{"formula": "Ba2NbSbO6", "sg": "C2/m", "xc": "ML-r2SCAN+U shifted to the HSE06 gap", "refractive index n (λ = 589 nm)": 2.4}
{"formula": "trigonal KGaAsH", "sg": "P3m1, trigonal", "xc": "ML-r2SCAN shifted to the HSE06 gap", "refractive index n (λ = 589 nm)": 2.9}
{"formula": "orthorhombic Bi3SbO7", "sg": "C2221, orthorhombic", "xc": "ML-r2SCAN shifted to the HSE06 gap", "refractive index n (λ = 589 nm)": 2.4}
{"formula": "trigonal NaBeVCl6", "sg": "P-31c, trigonal", "xc": "ML-r2SCAN+U shifted to the HSE06 gap", "refractive index n (λ = 589 nm)": 1.8}
{"formula": "Na3LiO2", "sg": "Fm-3m", "xc": "ML-r2SCAN shifted to the HSE06 gap", "refractive index n (λ = 589 nm)": 1.7}
{"formula": "monoclinic NaMnMoHF9", "sg": "Pm, monoclinic", "xc": "ML-r2SCAN+U shifted to the HSE06 gap", "refractive index n (λ = 589 nm)": 1.5}
{"formula": "trigonal Cs12Rb2Re3Br26", "sg": "P-31m, trigonal", "xc": "ML-r2SCAN+rVV10 shifted to the HSE06 gap", "refractive index n (λ = 589 nm)": 1.8}
{"formula": "monoclinic MgCoGe2O6", "sg": "C2/c, monoclinic", "xc": "ML-r2SCAN+U shifted to the HSE06 gap", "refractive index n (λ = 589 nm)": 1.9}